Machine-learning estimates, not calculations

formula  theory  remark  work of separation (WoS) [J m-2]
bcc Na(110)/cubic BaF2(111)  surrogate r²SCAN+rVV10  this method failed a lab check: work of separation  0.3
orthorhombic PdGe(101)/tetragonal Ba2HfS4(001)  surrogate r²SCAN+rVV10  this method failed a lab check: work of separation  0.9